Surrogate-model predictions

CdInPSe (R3m), H_i by ML-r2SCAN+rVV10 with HSE06 band edges (remark: further charges may be stable) → trap level E_t − E_v (+/0) 1.34 eV
CaAu2O4 (I4_1/a), F_O by ML-r2SCAN with HSE06 band edges (remark: further charges may be stable) → trap level E_t − E_v (+/0) 2.04 eV
GeZrO4 (P-1), O_i by ML-HSE06 (remark: further charges may be stable) → trap level E_t − E_v (+/0) 1.34 eV
Mg2BrCl3 (R-3m), Se on Cl's site by ML-HSE06 (remark: further charges may be stable) → trap level E_t − E_v (+/0) 1.54 eV
Fr3LaBi2O6 (P-3m1), F on O's site by ML-HSE06 (remark: further charges may be stable) → trap level E_t − E_v (+/0) 2.95 eV
GeSeS (P2_1/c), N_S by ML-HSE06 (remark: further charges may be stable) → trap level E_t − E_v (+/0) 0.48 eV
SrGeN2 (P4/nmm), La_Sr by ML-HSE06 (remark: further charges may be stable) → trap level E_t − E_v (+/0) 2.26 eV
Ca4ZnSe5 (R3m), Pr_Zn by ML-r2SCAN+rVV10 with HSE06 band edges (remark: further charges may be stable; 4f levels left out) → trap level E_t − E_v (+/0) 2.55 eV
BZO (BaZrO3) (Pm-3m), La_Ba by ML-r2SCAN with HSE06 band edges (remark: further charges may be stable) → trap level E_t − E_v (+/0) 4.61 eV
Tm2MgTiO6 (P2_1/c), In_Ti by ML-HSE06 (remark: further charges may be stable; 4f levels left out) → trap level E_t − E_v (+/0) 0.33 eV
ordered Ba0.5Ca0.5F2 (P4/nmm), V_F by ML-HSE06 (remark: further charges may be stable) → trap level E_t − E_v (+/0) 7.28 eV
stannite Ag2CdSnS4, In_Cd by ML-HSE06 (remark: further charges may be stable) → trap level E_t − E_v (+/0) 1.28 eV
niobium(V) oxide (Nb2O5) (C2/m), F_O by ML-HSE06 (remark: further charges may be stable) → trap level E_t − E_v (+/0) 3.50 eV
WMoS4 (Amm2), Cu on Mo's site by ML-DD-RSH-CAM (remark: further charges may be stable) → trap level E_t − E_v (+/0) 0.01 eV
Li2TiCuO4 (P1), Ga_Cu by ML-HSE06 (remark: further charges may be stable) → trap level E_t − E_v (+/0) 2.39 eV
magnesium fluoride (MgF2) (Pn-3m), Rh_Mg by ML-DD-RSH-CAM (remark: further charges may be stable) → trap level E_t − E_v (+/0) 6.26 eV